At the ML-hybrid DFT (HSE06) level, Sr-site Sm in P10 Si7 Sr1 (space group No. 1) (remark: further charges may be stable; 4f levels left out) shows an E(+/0) - E_VBM of 1.27 eV.

At the ML-hybrid DFT (HSE06) level, N on O's site in Bi6ZnO7(PO4)2 (space group C2) (remark: further charges may be stable) shows an acceptor ionization energy (0/-) of 1.34 eV.